Estimated by a model fitted to DFT

[estimated r2SCAN+rVV10] P63/mmc Hf (10-11)/Fm-3m Ac (100): interface separation energy = 2.15 J m⁻²
[estimated r2SCAN+rVV10] P-3m1 Ag2BaS2 (0001)/P4/nmm CaHBr (001): interface separation energy = 0.36 J m⁻²
[estimated r2SCAN+rVV10] Fm-3m SnF3 (100)/P-3m1 MgCl2 (0001): interface separation energy = 0.15 J m⁻²
[estimated r2SCAN+rVV10] Ibam SiS2 (100)/I-42d CuGaS2 (103): interface separation energy = 0.31 J m⁻²
[estimated r2SCAN+rVV10] P4/mbm Mo3B2 (100)/Pm-3n V3Si (110): interface separation energy = 5.51 J m⁻²
[estimated r2SCAN+rVV10] P21/m ZrTe3 (10-1)/R-3m SrCN2 (01-12) (remark: this method failed a lab check: work of separation): interface separation energy = 0.5 J m⁻²
[estimated r2SCAN+rVV10] Pm-3m SrHg(110) on Im-3m Mo(110): interface separation energy = 2.3 J m⁻²
[estimated r2SCAN+rVV10] P-3m1 Mg3Nb6O11(01-12) on I-42m Cu2CdSiTe4(001): interface separation energy = 1.11 J m⁻²
[estimated r2SCAN+rVV10] Pnma PtSi(101) on P63mc CdSe(10-10) (remark: this method failed a lab check: work of separation): interface separation energy = 1 J m⁻²
[estimated r2SCAN+rVV10] Fm-3m Pt(100) on Pnma TiB(001): interface separation energy = 5.73 J m⁻²
[estimated r2SCAN+rVV10] Cmcm ZrSi2(001) on Fm-3m ZrO2(111) (remark: this method failed a lab check: work of separation): interface separation energy = 1.2 J m⁻²
[estimated r2SCAN+rVV10] P-6m2 MoP(10-11) on Pm-3m LaB6(111): interface separation energy = 2.2 J m⁻²
[estimated r2SCAN+rVV10] Pbcn AlTaO4 (010)/F-43m Li2AgSb (100): interface separation energy = 1.37 J m⁻²
[estimated r2SCAN+rVV10] P6/mmm MgB2 (10-10)/Cmcm InPO4 (001) (remark: this method failed a lab check: work of separation): interface separation energy = 2.11 J m⁻²
[estimated r2SCAN+rVV10] P63/mcm Sc5Si3 (0001)/I41md TaAs (103): interface separation energy = 2.28 J m⁻²
[estimated r2SCAN+rVV10] V(110) on Sn-ended Zr2SnC(0001) (211 MAX structure) (remark: this method has passed no lab check, and failed one on pairs that react): work of interfacial separation per unit area = 3.69 J m⁻²